Values estimated by a neural network:

tetragonal UScAl5(110) slab [P4/mmm] by ML-RPBE → energy of adsorption of COOH (GGA-RPBE) -1.25 eV
film of CuAu (101) on CaSnO3 (001) by ML-r²SCAN+rVV10 with HSE06 band edges → n-type Schottky barrier height 1.07 eV
perovskite terbium orthochromite(001) slab, from the bulk band edges by ML-DFT-r2SCAN (remark: 4f levels left out) → valence band maximum below the vacuum level 5.05 eV
monoclinic SrLa4Cr5O15 [C2/m] by ML-DFT-HSE06 → predicted band gap Eg 0.04 eV
YCo5 [P6/mmm] by ML-r²SCAN, quasi-harmonic to first order → r2SCAN-calculated average linear thermal expansivity at T = 300 K 12.5 ppm/K
K2V5W2O15 [C2/c] by ML-r²SCAN+U → electron band mass 6.7 m0
triclinic K2Rb2HgBi2H6F6 [P-1] by ML-DFT-r2SCAN → predicted band gap Eg 3.28 eV
amorphous HfO2 with a crystalline Al3Ta overlayer, interfacial oxygen 2 nm⁻² by ML-DFT-r2SCAN (remark: a learned potential made the glass; this method failed a lab check) → effective workfunction Φ_eff 3.72 eV